Surrogate-model predictions

crystal  method  W$_{sep}$ [J m⁻²]
Ni (110) (Fm-3m) on a Nb$_{3}$Sn (110) (Pm-3n) substrate  surrogate r2SCAN+rVV10  4.76
BaPd (111) (Cmcm) on a NbC (100) (Fm-3m) substrate  surrogate r2SCAN+rVV10  1.45